README: all listed values are machine-learned estimates of what the stated method would give and should not be cited as calculations or measurements. Some random noise has been added.

Entry for an interface between IrGe and Ge(110) containing As on a host lattice site (remark: an idealized interface): ML-predicted r²SCAN segregation energy (energy change on moving the dopant from inside the semiconductor to its most stable interface site) = -1.3 eV.
The entry for B substituting for Ge at the interface that Ge(001) forms with Lu5Si3 (remark: an idealized interface) records the ML-predicted r²SCAN interfacial segregation energy (energy at the preferred interface site, taking the semiconductor interior as zero) as about -0.4 eV.
Based on ML-predicted r²SCAN, the segregation energy (final minus initial energy as the dopant leaves the semiconductor interior for the best interface site) for the Ru_i defect at the plane of contact between ZrGe (FeB type) and Si(111) (remark: an idealized interface) is estimated at about -2.2 eV.
As for a single N atom replacing Ge at the plane of contact between a-Ti0.8Zr0.2O2 and Ge(001) (remark: an idealized interface; a learned potential made the glass), the best-site segregation energy with ML-predicted r²SCAN comes out at -1.4 eV.
Next is the TiB/Si(110) interface with a single Zn interstitial (remark: an idealized interface), where ML-predicted r²SCAN puts the energy of segregation (dopant at the optimal interface site minus dopant in the semiconductor) at -1.8 eV.
For C on the Si sublattice at the boundary between Si(110) and a film of Er3Si5 (remark: an idealized interface), the ML-predicted r²SCAN best-site segregation energy (interface minus semiconductor interior) is -0.5 eV.
For GdSi2 on Si(110) with Nb at an interstitial site at the interface (remark: an idealized interface), ML-predicted r²SCAN gives the segregation energy (minimum dopant energy over interface sites minus its energy within the semiconductor) as -2.7 eV.
Based on ML-predicted r²SCAN, the best-site segregation energy (interface minus semiconductor interior) for the NiSi2/Ge(111) interface with a single Ta interstitial (remark: an idealized interface) is estimated at -4.44 eV.
Density functional theory with ML-predicted r²SCAN puts the best-site segregation energy for Sb occupying one Si site at the interface that Si(001) forms with ScCu (relaxed from COD 1523972) (remark: an idealized interface) at -0.38 eV.
The ML-predicted r²SCAN functional places the segregation energy (dopant energy at the best interface site minus that inside the semiconductor) for substitutional Be on the Ge site at the Sc3Si5/Ge(001) interface (remark: an idealized interface) at -1.3 eV.
ML-predicted r²SCAN puts the best-site segregation energy (interface minus semiconductor interior) for Sn occupying one Si site at the boundary between Si(001) and a film of ScB12 (remark: an idealized interface) at -0.4 eV.
Property: segregation energy; system: the In-on-Si substitution at an interface site in the Ir/Si(110) stack (remark: an idealized interface); ML-predicted r²SCAN value: about -2.0 eV.
We consider an interstitial Pd atom at the Ge(111) face beneath a layer of TiSi (remark: an idealized interface), for which the ML-predicted r²SCAN best-site segregation energy is -1.70 eV.
